Estimated by a model fitted to DFT

[ML-predicted r2SCAN+rVV10] fcc Co (100) on a monoclinic SrGa4O7 (110) substrate (remark: this method failed a lab check: work of separation): work of separation W_sep = 1.3 J m-2
[ML-predicted r2SCAN+rVV10] antifluorite Mg2Si (110) on a hexagonal Sc2O2S (0001) substrate: work of separation W_sep = 0.9 J m-2
[ML-predicted r2SCAN+rVV10] Pnma PtSi(100) on Fm-3m LaS(100): work of separation W_sep = 2.1 J m-2
[ML-predicted r2SCAN+rVV10] Pbcn Mo2C(111) on Pm-3n Mo3Si(100): work of separation W_sep = 4.7 J m-2
[ML-predicted r2SCAN+rVV10] trigonal Ti2O (01-11) on a trigonal CaMg2N2 (10-11) substrate (remark: this method failed a lab check: work of separation): work of separation W_sep = 1.3 J m-2
[ML-predicted r2SCAN+rVV10] orthorhombic Ir2Si (100) on a tetragonal YSi2 (001) substrate: work of separation W_sep = 5.2 J m-2
[ML-predicted r2SCAN+rVV10] Pm-3m Sr3SnO(110) on R3m NiS(11-20): work of separation W_sep = 1.8 J m-2
[ML-predicted r2SCAN+rVV10] tetragonal CuAl2 (101) on an orthorhombic InS (010) substrate (remark: this method failed a lab check: work of separation): work of separation W_sep = 1.5 J m-2
[ML-predicted r2SCAN+rVV10] Ta-terminated Ta2AlC (0001)/Nb (110) interface (remark: this method has passed no lab check, and failed one on pairs that react): work of separation W_sep = 5.3 J m-2
[ML-predicted r2SCAN+rVV10] Cmcm Y3Ge4(001) on P63/mmc Mg(0001): work of separation W_sep = 1.4 J m-2
[ML-predicted r2SCAN+rVV10] fcc Al (111) on a fluorite-type PrH2 (110) substrate: work of separation W_sep = 1.3 J m-2
[ML-predicted r2SCAN+rVV10] rhombohedral BaSiF6 (10-10) on a cubic Tl2PtCl6 (100) substrate: work of separation W_sep = 0.4 J m-2